Predictions of a model fitted to DFT for real and hypothetical materials.

rhombohedral CdIn<sub>4</sub>As<sub>4</sub>S (R3m, no. 160), H<sub>i</sub> center by ML-HSE06 (remark: further charges may be stable) → trap level E<sub>t</sub> − E<sub>v</sub> (+/0) 0.5 eV
Bi3(TeO6)(BO3) (P63), Pd on Bi's site by ML-r2SCAN with HSE06 band edges (remark: further charges may be stable) → trap level E<sub>t</sub> − E<sub>v</sub> (+/0) 0.9 eV
cubic Y<sub>2</sub>MgS<sub>4</sub> (Fd-3m, no. 227), Y<sub>i</sub> center by ML-r2SCAN+rVV10 with HSE06 band edges (remark: further charges may be stable) → trap level E<sub>t</sub> − E<sub>v</sub> (+/0) 2.7 eV
orthorhombic Ca<sub>3</sub>AlP<sub>3</sub> (Pnma, no. 62), Si<sub>Al</sub> center by ML-DD-RSH-CAM (remark: further charges may be stable) → trap level E<sub>t</sub> − E<sub>v</sub> (+/0) 1.6 eV
rhombohedral La<sub>6</sub>TeO<sub>12</sub> (R-3, no. 148), La<sub>i</sub> center by ML-HSE06 (remark: further charges may be stable) → trap level E<sub>t</sub> − E<sub>v</sub> (+/0) 3.5 eV
tetragonal MgZrN<sub>2</sub> (I4<sub>1</sub>/amd, no. 141), Ce<sub>Mg</sub> center by ML-r2SCAN with HSE06 band edges (remark: further charges may be stable) → trap level E<sub>t</sub> − E<sub>v</sub> (+/0) 1.6 eV
spinel AgIn<sub>5</sub>S<sub>8</sub>, Sn<sub>In</sub> center by ML-r2SCAN with HSE06 band edges (remark: further charges may be stable) → trap level E<sub>t</sub> − E<sub>v</sub> (+/0) 0.9 eV
orthorhombic Sr<sub>2</sub>Th<sub>5</sub>N<sub>8</sub> (Pnma, no. 62), N<sub>i</sub> center by ML-HSE06 (remark: further charges may be stable) → trap level E<sub>t</sub> − E<sub>v</sub> (+/0) 0.8 eV